# Estimates from a network trained on simulations for possibly hypothetical materials (not first-principles results)

According to ML-r2SCAN+rVV10, triclinic HgTcTe4 in P-1, triclinic has an electron density of states mass of 1.72 m_e.

According to ML-r²SCAN, rhombohedral K4MgF6 in R-3c, rhombohedral has an electron density of states mass of 0.57 m_e.

At the ML-r2SCAN+rVV10 level, orthorhombic Na3MnSc2BiSb2 in Amm2, orthorhombic shows an electron density of states mass of 2.44 m_e.

According to ML-r2SCAN+rVV10, Ba3GeTeS4 in Cmcm has an electron density of states mass of 0.78 m_e.

At the ML-r2SCAN+rVV10 level, S24H28B2N16O2Sr in P-1 shows an electron density of states mass of 4.5 m_e.

According to ML-r2SCAN+rVV10, orthorhombic KCuUTe3 in Cmcm, orthorhombic has an electron density of states mass of 3.5 m_e.

According to ML-r2SCAN+rVV10, monoclinic AgAlCl3 in P2_1/m, monoclinic has an electron density of states mass of 0.83 m_e.

According to ML-r2SCAN+rVV10, orthorhombic SrCu2SnSe4 in Ama2, orthorhombic has an electron density of states mass of 0.204 m_e.

At the ML-r2SCAN+U+rVV10 level, CsCaFe2Br8 in P-1 shows an electron density of states mass of 13.7 m_e.

At the ML-r2SCAN+rVV10 level, CsPrTeCl2 in Pnma shows an electron density of states mass of 1.65 m_e.

According to ML-r²SCAN, orthorhombic LiSr4(BO3)3 in Ama2, orthorhombic has an electron density of states mass of 0.57 m_e.

According to ML-r²SCAN, cubic Ba4Cu3ZrO9 in Pm-3n, cubic has an electron density of states mass of 2.9 m_e.

At the ML-r2SCAN+U level, Zr7VMo8O32 in C2 shows an electron density of states mass of 4.1 m_e.

At the ML-r2SCAN+rVV10 level, monoclinic Bi2AsNCu3F14 in P2_1/m, monoclinic shows an electron density of states mass of 11.7 m_e.

At the ML-r2SCAN+U level, monoclinic Ba5Ga4WO15 in C2/m, monoclinic shows an electron density of states mass of 6.2 m_e.

At the ML-r2SCAN+rVV10 level, BaEr2Se4 in Pnma shows an electron density of states mass of 0.52 m_e.